# Surrogate-model predictions for possibly hypothetical materials (not first-principles results)

Q: What does ML-DFT-r2SCAN give for amorphous SiO2/HfO2 with an oxide layer of 75% V and 25% Gd (remark: a learned potential made the glass; this method failed a lab check; the HfO2 is largely crystalline)?
A: The V<sub>th</sub> shift is -0.24 V.

Task: estimate the ML-DFT-r2SCAN result for the a-SiO<sub>2</sub>/a-HfO<sub>2</sub> interface with Pr–W oxide interlayer (cation ratio 50:50) (remark: a learned potential made the glass; this method failed a lab check; the HfO2 is largely crystalline).
Answer: V<sub>th</sub> shift -0.38 V

Q: What does ML-DFT-r2SCAN give for the a-SiO<sub>2</sub>/a-HfO<sub>2</sub> interface with Cs–Ce oxide interlayer (cation ratio 75:25) (remark: a learned potential made the glass; this method failed a lab check; the HfO2 is largely crystalline)?
A: The V<sub>th</sub> shift is -1.64 V.

Task: estimate the ML-DFT-r2SCAN result for the a-SiO<sub>2</sub>/a-HfO<sub>2</sub> interface with Pm–Sn oxide interlayer (cation ratio 75:25) (remark: a learned potential made the glass; this method failed a lab check; the HfO2 is largely crystalline).
Answer: V<sub>th</sub> shift -0.44 V

Q: What does ML-DFT-r2SCAN give for the amorphous SiO<sub>2</sub>/HfO<sub>2</sub> interface modified by a layer of gadolinium oxide (remark: a learned potential made the glass; this method failed a lab check; the HfO2 is largely crystalline)?
A: The V<sub>th</sub> shift is -0.45 V.

Q: What does ML-DFT-r2SCAN give for amorphous SiO2/HfO2 with an oxide layer of 75% C and 25% Tb (remark: a learned potential made the glass; this method failed a lab check; the HfO2 is largely crystalline)?
A: The V<sub>th</sub> shift is -0.50 V.

Q: What does ML-DFT-r2SCAN give for the a-SiO<sub>2</sub>/a-HfO<sub>2</sub> interface with Ti–Y oxide interlayer (cation ratio 50:50) (remark: a learned potential made the glass; this method failed a lab check; the HfO2 is largely crystalline)?
A: The V<sub>th</sub> shift is -0.18 V.

Q: What does ML-DFT-r2SCAN give for amorphous SiO2/HfO2 with an oxide layer of 50% Be and 50% Yb, at 3.6×10¹⁴ cations/cm² (remark: a learned potential made the glass; this method failed a lab check; the HfO2 is largely crystalline)?
A: The V<sub>th</sub> shift is -0.14 V.

Task: estimate the ML-DFT-r2SCAN result for amorphous SiO2/HfO2 with an oxide layer of 75% Lu and 25% Hg (remark: a learned potential made the glass; this method failed a lab check; the HfO2 is largely crystalline).
Answer: V<sub>th</sub> shift -0.54 V

Task: estimate the ML-DFT-r2SCAN result for amorphous SiO2/HfO2 with an oxide layer of 75% Pr and 25% Ti (remark: a learned potential made the glass; this method failed a lab check; the HfO2 is largely crystalline).
Answer: V<sub>th</sub> shift -0.46 V

Task: estimate the ML-DFT-r2SCAN result for the a-SiO<sub>2</sub>/a-HfO<sub>2</sub> interface with Mo–B oxide interlayer (cation ratio 75:25) (remark: a learned potential made the glass; this method failed a lab check; the HfO2 is largely crystalline).
Answer: V<sub>th</sub> shift -0.23 V

Task: estimate the ML-DFT-r2SCAN result for the a-SiO<sub>2</sub>/a-HfO<sub>2</sub> interface with Rb–Ca oxide interlayer (cation ratio 75:25) (remark: a learned potential made the glass; this method failed a lab check; the HfO2 is largely crystalline).
Answer: V<sub>th</sub> shift -1.92 V

Q: What does ML-DFT-r2SCAN give for amorphous SiO2/HfO2 with an oxide layer of 75% Yb and 25% Y (remark: a learned potential made the glass; this method failed a lab check; the HfO2 is largely crystalline)?
A: The V<sub>th</sub> shift is -0.30 V.

Task: estimate the ML-DFT-r2SCAN result for the a-SiO<sub>2</sub>/a-HfO<sub>2</sub> interface with B–Tm oxide interlayer (cation ratio 75:25) (remark: a learned potential made the glass; this method failed a lab check; the HfO2 is largely crystalline).
Answer: V<sub>th</sub> shift -0.19 V

Q: What does ML-DFT-r2SCAN give for the a-SiO<sub>2</sub>/a-HfO<sub>2</sub> interface with Bi–Nb oxide interlayer (cation ratio 75:25) (remark: a learned potential made the glass; this method failed a lab check; the HfO2 is largely crystalline)?
A: The V<sub>th</sub> shift is -0.58 V.

Q: What does ML-DFT-r2SCAN give for amorphous SiO2/HfO2 with an oxide layer of 75% La and 25% Sr (remark: a learned potential made the glass; this method failed a lab check; the HfO2 is largely crystalline)?
A: The V<sub>th</sub> shift is -0.82 V.

Task: estimate the ML-DFT-r2SCAN result for the a-SiO<sub>2</sub>/a-HfO<sub>2</sub> interface with C–Al oxide interlayer (cation ratio 75:25) (remark: a learned potential made the glass; this method failed a lab check; the HfO2 is largely crystalline).
Answer: V<sub>th</sub> shift -0.36 V

Task: estimate the ML-DFT-r2SCAN result for a-SiO<sub>2</sub>/(Mg,Ti)O<sub>x</sub>/a-HfO<sub>2</sub> (interlayer with Mg:Ti = 50:50 and 3.6×10¹⁴ cations cm⁻²) (remark: a learned potential made the glass; this method failed a lab check; the HfO2 is largely crystalline).
Answer: V<sub>th</sub> shift -0.18 V

Q: What does ML-DFT-r2SCAN give for the a-SiO<sub>2</sub>/a-HfO<sub>2</sub> interface with Li–Te oxide interlayer (cation ratio 75:25) (remark: a learned potential made the glass; this method failed a lab check; the HfO2 is largely crystalline)?
A: The V<sub>th</sub> shift is -0.94 V.

Q: What does ML-DFT-r2SCAN give for the a-SiO<sub>2</sub>/a-HfO<sub>2</sub> interface with Mg–Po oxide interlayer (cation ratio 75:25) (remark: a learned potential made the glass; this method failed a lab check; the HfO2 is largely crystalline)?
A: The V<sub>th</sub> shift is -0.64 V.

Q: What does ML-DFT-r2SCAN give for the a-SiO<sub>2</sub>/a-HfO<sub>2</sub> interface with Tb–Y oxide interlayer (cation ratio 75:25) (remark: a learned potential made the glass; this method failed a lab check; the HfO2 is largely crystalline)?
A: The V<sub>th</sub> shift is -0.41 V.

Task: estimate the ML-DFT-r2SCAN result for the a-SiO<sub>2</sub>/a-HfO<sub>2</sub> interface with Ge–Bi oxide interlayer (cation ratio 75:25) (remark: a learned potential made the glass; this method failed a lab check; the HfO2 is largely crystalline).
Answer: V<sub>th</sub> shift -0.36 V

Q: What does ML-DFT-r2SCAN give for the a-SiO<sub>2</sub>/a-HfO<sub>2</sub> interface with Li–P oxide interlayer (cation ratio 50:50) (remark: a learned potential made the glass; this method failed a lab check; the HfO2 is largely crystalline)?
A: The V<sub>th</sub> shift is -0.74 V.

Task: estimate the ML-DFT-r2SCAN result for the a-SiO<sub>2</sub>/a-HfO<sub>2</sub> interface with P–Y oxide interlayer (cation ratio 75:25) (remark: a learned potential made the glass; this method failed a lab check; the HfO2 is largely crystalline).
Answer: V<sub>th</sub> shift -0.41 V